Formula & Space group & System & Functional & Remark & Result \\
\hline
tetragonal Cr$_{2}$Ni$_{6}$MoPd$_{3}$ & P4/mmm & - & ML-r2SCAN meta-GGA & - & ε$_{2}$ at 1.5 eV excluding the intraband (Drude) term 45 \\
trigonal zirconium tungstate (ZrW$_{2}$O$_{8}$) & P$\bar{3}$m1 & - & ML-r2SCAN meta-GGA & - & B/G 1.9 \\
Hf3ZnFe4Au4 & R3m & - & ML-r2SCAN meta-GGA & - & universal anisotropy index A^U 1.0 \\
tetragonal Cu$_{2}$BeCl$_{4}$ & I$\bar{4}$2m & - & ML-r2SCAN meta-GGA & - & electron m* (∥ c) 0.4 m_0 \\
Dy$_{2}$O$_{3}$(110) contacted by TiSi$_{2}$(111) (Fddd) & - & - & ML-r2SCAN+rVV10 with HSE06 band edges & this method failed a lab check; 4f levels left out & hole barrier height 3.9 eV \\
monoclinic Ca$_{3}$TeSe$_{6}$ & P2$_{1}$/c & neutral selenium-site vacancy (V$_{Se}$) & ML-r2SCAN meta-GGA & - & vacancy-induced change in total magnetic moment 0.00 Bohr magnetons \\
tetragonal Sc$_{2}$IrAl$_{8}$ & P4/mmm & - & ML-r2SCAN meta-GGA & - & maximum Drude plasma frequency 5.1 eV \\
tetragonal Ta$_{4}$SiC$_{3}$ & P4/mmm & - & ML-r2SCAN meta-GGA & - & bulk resistivity times mean free path along the axis where the product is largest 14 ×10⁻¹⁶ Ω m² \\
cubic Nb$_{2}$Cr$_{21}$B$_{6}$ & Fm$\bar{3}$m & - & ML-r2SCAN meta-GGA & - & imaginary permittivity ε″ at 633 nm 33 \\
orthorhombic Ba$_{8}$In$_{2}$Ga & Immm & - & ML-r2SCAN meta-GGA & - & figure of merit ρ$_{0λ}$ 77 ×10⁻¹⁶ Ω m² \\
tetragonal La$_{2}$W$_{2}$Te$_{5}$ & P4/mmm & - & ML-r2SCAN meta-GGA & - & first (lowest) plasmon energy 16 eV \\
RbSiB3O7 & Pna21 & - & ML-r2SCAN shifted to the HSE06 gap & - & absorption threshold for vertical transitions at α = 1 μm⁻¹ 8.2 eV \\